ML-HSE06 predicts that Ag2 Bi18 F2 Mg5 O32 in R-3m has an estimated energy band gap of 2.80 eV. ML-HSE06 predicts that Na2 O6 Pt1 Rh2 in C2/m has an estimated energy band gap of 3.25 eV. ML-HSE06 gives H16C21OF10 in P-1 an estimated energy band gap of 4.17 eV. ML-HSE06 predicts that Cu1 Ir1 Sn1 Zr1 in F-43m has an estimated energy band gap of 0.27 eV. ML-HSE06 predicts that CuCrMo2O8 in P-1 has an estimated energy band gap of 1.88 eV. ML-G0W0 with spin-orbit coupling predicts that Nb1 O4 Zr1 in C2/m has an estimated energy band gap of 1.39 eV. ML-HSE06 gives Cl4 Mg1 Ni1 in P-1 an estimated energy band gap of 4.35 eV. ML-HSE06 predicts that CaNp3O8 in P1 has an estimated energy band gap of 2.15 eV. ML-HSE06 gives Rb2 S4 Zr1 in P1 an estimated energy band gap of 2.58 eV. ML-HSE06 gives Na1 O6 Rb3 Te2 in P-3m1 an estimated energy band gap of 4.64 eV. ML-HSE06 predicts that Ga2 S4 Sn1 in C2/m has an estimated energy band gap of 1.11 eV. ML-HSE06 predicts that S1 Se1 Sr4 Te2 in P2/m has an estimated energy band gap of 2.43 eV. ML-HSE06 predicts that In1 Ru2 Sb5 in P3m1 has an estimated energy band gap of 0.00 eV. ML-HSE06 gives As1 Mg3 N1 in I4/mcm an estimated energy band gap of 2.14 eV. ML-HSE06 gives Ga1 H5 Mg1 in Pnma an estimated energy band gap of 4.87 eV. ML-HSE06 gives Cr1 Ta3 Te6 in R-3 an estimated energy band gap of 0.00 eV.